| formula | method | remark | result |
|---|---|---|---|
| amorphous Ti40Sc31Si19Zr10 | ML-r2SCAN meta-GGA | a learned potential made the glass; the modulus is about 15% above a fully relaxed glass's | E 93 GPa |
| monolayer SnO on Al(110) | ML-r2SCAN+rVV10 | - | rigid work of separation 0.6 J/m2 |
| R-3 NiTiO3(0001) on P-3m1 ZrSe2(0001) | ML-r2SCAN+rVV10 with HSE06 band edges | - | valence band offset (NiTiO3 relative to ZrSe2) -0.6 eV |
| BiOCl monolayer on a Ti3C2Cl2 electrode | ML-r2SCAN+rVV10 with HSE06 band edges | this method failed a lab check | Schottky barrier Φ_n 0.0 eV |